crystal	symmetry	case	method	remark	result
intermetallic Sr₃Zr₁₂Zn	P4/mmm, #123	-	ML-r²SCAN	-	modulus of rigidity (G) 29.8 GPa
rubidium thulium oxide RbTmO₂	R3̄m, #166	vanadium replacing thulium	ML-DD-RSH-CAM	further charges may be stable; 4f levels left out	charge-state transition level (0/+) referenced to the VBM 3.02 eV
silver aluminum fluoride AgAl₇F₂₄	P1̄, #2	(101) surface	ML-r²SCAN	-	ionization potential 9.47 eV
non-crystalline (Ga₂O₃)₀.₃₈₉(SnO₂)₀.₅₁₄(ZrO₂)₀.₀₉₇	-	-	ML-r²SCAN	a learned potential made the glass	dielectric constant κ (static) 13.6